Crystal  Method  Schottky barrier Φn [eV]
Cu3Au(111) on LiCl(001) (rock salt structure)  ML-r2SCAN+rVV10 with HSE06 band edges  4.24
CuPd(110)/CaTiO3(100)  ML-r2SCAN+rVV10 with HSE06 band edges  0.45
Cu(111)/Zr-terminated SrZrO3(101)  ML-r2SCAN+rVV10 with HSE06 band edges  2.07
Sn(100) on CuAlO2(01−12) (delafossite structure)  ML-r2SCAN+rVV10 with HSE06 band edges  1.56
Pb(001)/SnO2(101)  ML-r2SCAN+rVV10 with HSE06 band edges  -0.25
Sr(111)/LiYF4(112)  ML-r2SCAN+rVV10 with HSE06 band edges  2.11
Al(001) on Sc2Si2O7(110) (thortveitite structure)  ML-r2SCAN+rVV10 with HSE06 band edges  1.38
Fe(110)/YF3(010)  ML-r2SCAN+rVV10 with HSE06 band edges  3.59
Sb(0001)/Li2CO3(001)  ML-r2SCAN+rVV10 with HSE06 band edges  4.08
Os(0001)/BaWO4(101)  ML-r2SCAN+rVV10 with HSE06 band edges  2.52
CuZn(110)/SrF2(110)  ML-r2SCAN+rVV10 with HSE06 band edges  3.88
Ni(111) on CaF2(110) (fluorite structure)  ML-r2SCAN+rVV10 with HSE06 band edges  4.37
CoAl(110) on MgF2(101) (rutile structure)  ML-r2SCAN+rVV10 with HSE06 band edges  3.13
Li(110)/corundum-type Ga2O3(11−20)  ML-r2SCAN+rVV10 with HSE06 band edges  0.01
NiAl(110) on WO3(010) (monoclinic tungsten trioxide structure)  ML-r2SCAN+rVV10 with HSE06 band edges  -0.10
Bi(0001)/CuAlO2(01−12)  ML-r2SCAN+rVV10 with HSE06 band edges  1.66
Ni(111)/MgO(110)  ML-r2SCAN+rVV10 with HSE06 band edges  3.17
CuAu(101) on NaTaO3(010) (orthorhombic perovskite structure)  ML-r2SCAN+rVV10 with HSE06 band edges  0.88
Re(0001) on MgTiO3(10−14) (ilmenite structure)  ML-r2SCAN+rVV10 with HSE06 band edges  1.12
Bi(0001) on Ca-ended CaTiO3(010) (orthorhombic perovskite structure)  ML-r2SCAN+rVV10 with HSE06 band edges  2.04
Sn(100)/rutile-type GeO2(100)  ML-r2SCAN+rVV10 with HSE06 band edges  -0.30
Pt3Sn(111)/TiO2-terminated BaTiO3(001)  ML-r2SCAN+rVV10 with HSE06 band edges  0.40
RuAl(110)/corundum-type In2O3(01−12)  ML-r2SCAN+rVV10 with HSE06 band edges  -0.39
Ti(0001) on LiYF4(112) (scheelite structure)  ML-r2SCAN+rVV10 with HSE06 band edges  3.20
W(110) on CaMoO4(001) (scheelite structure)  ML-r2SCAN+rVV10 with HSE06 band edges  0.67
Hf(0001)/Sn-terminated SrSnO3(010)  ML-r2SCAN+rVV10 with HSE06 band edges  0.08
Ni(111)/SnO2(110)  ML-r2SCAN+rVV10 with HSE06 band edges  -0.07
Cu(001)/MgF2(101)  ML-r2SCAN+rVV10 with HSE06 band edges  3.11
TiN(001)/Na2O(110)  ML-r2SCAN+rVV10 with HSE06 band edges  -0.01
Au(001)/SnO(001)  ML-r2SCAN+rVV10 with HSE06 band edges  -0.26
Pt(001)/ZnO(11−20)  ML-r2SCAN+rVV10 with HSE06 band edges  0.57
Ag(111)/LaPO4(010)  ML-r2SCAN+rVV10 with HSE06 band edges  3.60